RaIn4S7 (Pc), at 300 K; ML-r²SCAN+rVV10; Γ_4ph as a percentage of Γ_total for heat-carrying phonons: 22
AuInPd4 (Pnnm); ML-r2SCAN; speed of sound (longitudinal): 4.2 km s⁻¹
As6Ga4MgO11Sr13 (Imm2); ML-r2SCAN; magnitude of the hydrostatic piezoelectric strain constant: 1.2 pC/N
B2BaC2 (I4/mcm), 300 K; ML-r2SCAN; lattice thermal conductivity (k_L): 32 W/m-K
Sr5Ga6O14 (P21/c), interstitial H, in the growth that favours it most; ML-r²SCAN with HSE06 band edges (remark: further charges may be stable); formation energy E_f of the defect with charge +1 for a Fermi level at the top of the valence band: -2.1 eV
LaMg2O6Sb (R3); ML-r2SCAN; dimensionless Fröhlich hole–phonon coupling constant: 7
Co7Sm2Sn3 (Cmmm); ML-r2SCAN; product of resistivity and electron mean free path along the least favourable axis: 34 ×10⁻¹⁶ Ω m²
AgCu12Ge3Pd2 (R-3m); ML-r2SCAN; B/G: 3.8
As3Au2PdPt4 (P-4m2); ML-r2SCAN; absorptive part of the interband relative permittivity at 1.25 eV: 28
NbRu2Zn (Fm-3m); ML-r2SCAN; density of states at the Fermi level: 0.8 per eV per atom
As3Mg4Sn (Pm-3m); ML-r2SCAN; imaginary part of the relative permittivity at 633 nm: 5
Ag6CaY2 (P6/mmm); ML-r2SCAN; B/G: 3.6
R-3m RbLuO2(10-14) on Pm-3m BaSnO3(100); ML-r²SCAN+rVV10 with HSE06 band edges; conduction band offset of RbLuO2 with respect to BaSnO3: 3.1 eV
Al18Co3In4Mg3 (Cmcm); ML-r2SCAN; density of states at the Fermi level with spin-orbit coupling: 0.29 per eV per atom
GdIO (Pnma); ML-r2SCAN; width of the largest phonon bandgap: 68 1/cm
Co12N5Ni3Pd2Rh3 (I4/mmm); ML-r2SCAN; stiffness coefficient c66: 88 GPa